Estimates for ideal, clean interfaces

{"compound": "inverse perovskite potassium auride oxide (110) covered by cubic PtSn2(110)", "method": "ML-predicted r²SCAN+rVV10", "remark": "this method failed a lab check: work of separation", "ideal work of separation (W_sep) [J m-2]": 0.66}
{"compound": "Pm-3m HoTl(100) on P63/mmc Ti(0001)", "method": "ML-predicted r²SCAN+rVV10", "ideal work of separation (W_sep) [J m-2]": 3.2}